Machine-learning estimates, not calculations

ErMg(110)/Be(10-10) junction / ML-r2SCAN+rVV10 / work of separation: 2.61 J/m²
Pm-3m Ti3InN(111) on P-31m PbSb2O6(11-20) / ML-r2SCAN+rVV10 (remark: this method failed a lab check: work of separation) / work of separation: 4.7 J/m²
SrPd<sub>5</sub>(0001)/La<sub>10</sub>Si<sub>8</sub>O<sub>3</sub>(10-10) junction / ML-r2SCAN+rVV10 / work of separation: 3.72 J/m²
CoGa(110)/LaCu<sub>2</sub>(10-11) junction / ML-r2SCAN+rVV10 / work of separation: 2.64 J/m²
F-43m BeTe(110) on Fm-3m K2Te(111) / ML-r2SCAN+rVV10 / work of separation: 0.17 J/m²
Pt<sub>2</sub>Si(101)/CdSnP<sub>2</sub>(110) junction / ML-r2SCAN+rVV10 (remark: this method failed a lab check: work of separation) / work of separation: 1.77 J/m²
TaNi<sub>2</sub>(110)/ZrGe<sub>2</sub>(010) junction / ML-r2SCAN+rVV10 / work of separation: 3.71 J/m²
Al(001) on PtCoO2(11−20) (delafossite structure) / ML-r2SCAN+rVV10 (remark: this method has passed no lab check, and failed one on pairs that react) / work of separation: 3.32 J/m²
film of La(001) on V-terminated V<sub>3</sub>Si(111) / ML-r2SCAN+rVV10 (remark: this method has passed no lab check, and failed one on pairs that react) / work of separation: 2.75 J/m²
NaInSe<sub>2</sub>(01-12)/BaWO<sub>4</sub>(112) junction / ML-r2SCAN+rVV10 / work of separation: 0.42 J/m²
SiGe(110)/Ga<sub>2</sub>AsP(112) [zincblende (110)] junction / ML-r2SCAN+rVV10 / work of separation: 2.47 J/m²
ZrB<sub>12</sub>(100)/InN(10-10) junction / ML-r2SCAN+rVV10 (remark: this method failed a lab check: work of separation) / work of separation: 2.33 J/m²
Ta(111)/Ru(0001) junction / ML-r2SCAN+rVV10 / work of separation: 5.07 J/m²
film of CoAl(110) on zinc blende-type SiC(110) / ML-r2SCAN+rVV10 (remark: this method failed its lab check) / work of separation: 3.05 J/m²
NbIr<sub>3</sub>(100)/Zr<sub>3</sub>Si(100) junction / ML-r2SCAN+rVV10 / work of separation: 5.36 J/m²
LaH<sub>2</sub>(110)/Sr<sub>3</sub>GeO(100) junction / ML-r2SCAN+rVV10 (remark: this method failed a lab check: work of separation) / work of separation: 1.12 J/m²
LaMg<sub>3</sub>(110)/TiSb<sub>2</sub>(101) junction / ML-r2SCAN+rVV10 / work of separation: 1.84 J/m²
I4/mmm TiAl3(112) on I4/mcm Ba3SiO5(110) / ML-r2SCAN+rVV10 (remark: this method failed a lab check: work of separation) / work of separation: 1.77 J/m²
Pm-3m CuAu3(111) on Im-3m Li(111) / ML-r2SCAN+rVV10 / work of separation: 2.37 J/m²
Pm-3m BaNbO3(111) on P63/mmc Ti2AlN(0001) / ML-r2SCAN+rVV10 / work of separation: 2.52 J/m²
HgIn(10-14)/ThSiO<sub>4</sub>(100) junction / ML-r2SCAN+rVV10 (remark: this method failed a lab check: work of separation) / work of separation: 0.8 J/m²
Zn(0001) on TiO2(101) (rutile structure) / ML-r2SCAN+rVV10 (remark: this method failed a lab check: a work of adhesion's change between two substrates) / work of separation: 0.74 J/m²
WN(10-10)/SrNb<sub>4</sub>O<sub>6</sub>(001) junction / ML-r2SCAN+rVV10 / work of separation: 2.31 J/m²
P21/c MoO2(100) on Im-3m V(110) / ML-r2SCAN+rVV10 / work of separation: 4.05 J/m²